Machine-learning estimates, not calculations

[ML-predicted r2SCAN+rVV10] bismuth(0001) (R-3m)/SrGa2Te4(110) (Cccm) stack (remark: this method failed a lab check: work of separation): W_sep = 0.3 J m⁻²
[ML-predicted r2SCAN+rVV10] SmRh(110) (Pm-3m)/titanium disilicide (111) (Fddd) stack: W_sep = 2.9 J m⁻²
[ML-predicted r2SCAN+rVV10] thorium monotelluride (110) (Pm-3m)/calcium iodide (0001) (P-3m1) stack (remark: this method failed a lab check: work of separation): W_sep = 0.4 J m⁻²
[ML-predicted r2SCAN+rVV10] bismuth oxyiodide (001) (P4/nmm)/KGa3(112) (I-4m2) stack: W_sep = 0.4 J m⁻²
[ML-predicted r2SCAN+rVV10] tin monoxide (001) (litharge structure) covered by titanium aluminide (101) (remark: this method failed a lab check: a work of adhesion's change between two substrates): W_sep = 1 J m⁻²
[ML-predicted r2SCAN+rVV10] Cu3Sn(001) (Pmmn)/TiRu(110) (Pm-3m) stack: W_sep = 3.2 J m⁻²
[ML-predicted r2SCAN+rVV10] P63/mmc TiSe(10-10) on Fm-3m Cu(100): W_sep = 1.5 J m⁻²
[ML-predicted r2SCAN+rVV10] Sr2Ru3O10(10-1) (C2/m)/molybdenum monocarbide (10-10) (P-6m2) stack: W_sep = 2.6 J m⁻²
[ML-predicted r2SCAN+rVV10] titanium diboride (0001) (P6/mmm)/magnesium antimonide (0001) (P-3m1) stack (remark: this method failed a lab check: work of separation): W_sep = 2.8 J m⁻²
[ML-predicted r2SCAN+rVV10] potassium magnesium fluoride (100) (Pm-3m)/lead sulfide (100) (Fm-3m) stack: W_sep = 0.4 J m⁻²
[ML-predicted r2SCAN+rVV10] copper(110) (Fm-3m)/gold(110) (Fm-3m) stack: W_sep = 2.8 J m⁻²
[ML-predicted r2SCAN+rVV10] bismuth telluride (0001) (R-3m)/KPrO2(0001) (R-3m) stack: W_sep = 0.3 J m⁻²
[ML-predicted r2SCAN+rVV10] dinickel silicide (001) (Pnma)/tellurium(10-10) (P3_121) stack (remark: this method failed a lab check: work of separation): W_sep = 1.8 J m⁻²
[ML-predicted r2SCAN+rVV10] molybdenum monocarbide (11-20) (P-6m2)/Nb3Au(111) (Pm-3n) stack: W_sep = 4.6 J m⁻²
[ML-predicted r2SCAN+rVV10] HgIn(01-12) (R-3m)/potassium tetrachloroplatinate (001) (P4/mmm) stack (remark: this method failed a lab check: work of separation): W_sep = 0.3 J m⁻²
[ML-predicted r2SCAN+rVV10] titanium ditelluride (0001) (P-3m1)/AuSn(10-10) (P6_3/mmc) stack: W_sep = 0.5 J m⁻²
[ML-predicted r2SCAN+rVV10] P-6m2 ZrTe(11-20) on Fm-3m LaTe(100): W_sep = 1 J m⁻²
[ML-predicted r2SCAN+rVV10] mercuric fluoride (100) (Fm-3m)/lithium niobate (11-20) (R3c) stack: W_sep = 1.9 J m⁻²
[ML-predicted r2SCAN+rVV10] zirconium silicon selenide (001) (P4/nmm)/cesium hexachloroplumbate(IV) (100) (Fm-3m) stack (remark: this method failed a lab check: work of separation): W_sep = 0.2 J m⁻²
[ML-predicted r2SCAN+rVV10] copper(II) sulfide (0001) (P6_3/mmc)/SrPd2(110) (Fd-3m) stack: W_sep = 2 J m⁻²
[ML-predicted r2SCAN+rVV10] niobium(110) (Im-3m)/CaAgAs(10-10) (P-62m) stack (remark: this method failed a lab check: work of separation): W_sep = 2.8 J m⁻²
[ML-predicted r2SCAN+rVV10] gold(111) (Fm-3m)/CuAu(110) (P4/mmm) stack: W_sep = 2.7 J m⁻²
[ML-predicted r2SCAN+rVV10] Ti3B4(001) (Immm)/magnesium(0001) (P6_3/mmc) stack: W_sep = 1.9 J m⁻²
[ML-predicted r2SCAN+rVV10] Imm2 Cu2GeTe3(010) on Cmce Ga(111): W_sep = 0.9 J m⁻²
[ML-predicted r2SCAN+rVV10] YGa2(0001) (P6/mmm)/ruthenium(10-11) (P6_3/mmc) stack: W_sep = 3.7 J m⁻²
[ML-predicted r2SCAN+rVV10] praseodymium(III) oxide (0001) (P-3m1)/lutetium nitride (100) (Fm-3m) stack: W_sep = 1.3 J m⁻²
[ML-predicted r2SCAN+rVV10] BaAg2(011) (Imma)/NbRu(101) (P4/mmm) stack: W_sep = 2 J m⁻²
[ML-predicted r2SCAN+rVV10] Im-3m Cs(100) on Fm-3m HfC(100): W_sep = 0.5 J m⁻²
[ML-predicted r2SCAN+rVV10] indium(001) (I4/mmm)/hafnium(10-10) (P6_3/mmc) stack: W_sep = 2.5 J m⁻²
[ML-predicted r2SCAN+rVV10] molybdenum mononitride (10-10) (P6_3mc)/PaAs(100) (Fm-3m) stack: W_sep = 2.9 J m⁻²
[ML-predicted r2SCAN+rVV10] ytterbium(111) (Fm-3m)/RbLuSe2(10-14) (R-3m) stack (remark: this method failed a lab check: work of separation): W_sep = 0.7 J m⁻²
[ML-predicted r2SCAN+rVV10] Nb5Te4(100) (I4/m)/potassium tetrafluoroaluminate (001) (P4/mbm) stack (remark: this method failed a lab check: work of separation): W_sep = 0.1 J m⁻²